{"compound": "MnInGa₃Mo₉N₈", "space_group": "P6₃/mmc", "method": "ML-DFT (LDA)", "bulk modulus [GPa]": 260}
{"compound": "Ni₃CoS₈ (011̄2)", "space_group": "R3̄m", "method": "an ML model of the study of adsorption in HSE06 (starting from r2SCAN's structures)", "adsorption energy of Cl by HSE06 [eV]": 0.17}
{"compound": "a-Ti₀.₈₂Al₀.₁₃Zr₀.₀₅O₁.₀₃N₀.₆", "method": "ML-r2SCAN with HSE06's shift", "remark": "a learned potential made the glass; this method failed a lab check", "predicted Tauc gap [eV]": 3.11}
{"compound": "AuIn₂ (111) contact to monolayer phosphorene", "method": "ML-r2SCAN+rVV10", "unrelaxed work of separation [J/m²]": 0.59}
{"compound": "hexagonal InN (112̄0)/trirutile Bi₂MgO₆ (110) interface", "method": "ML-r2SCAN+rVV10 with HSE06 band edges", "valence offset (film less substrate) [eV]": 0.94}
{"compound": "ZrTe₃ (2L)", "method": "ML-r2SCAN+rVV10", "remark": "this method failed a lab check", "work of separation [J/m²]": 0.376}
{"compound": "Ca₂Mn₂Zn₁₅ (112̄0)", "space_group": "R3̄m", "method": "an ML model of the study of adsorption in HSE06 (starting from r2SCAN's structures)", "adsorption energy of CO by HSE06 [eV]": -0.96}
{"compound": "Ag2BeSiSe4", "space_group": "I-4", "system": "temperature: 300", "method": "ML-DFT (r2SCAN)", "mean lattice thermal conductivity with one isotope of each element at 300 K by the Boltzmann equation in r2SCAN [W/(m K)]": 0.77}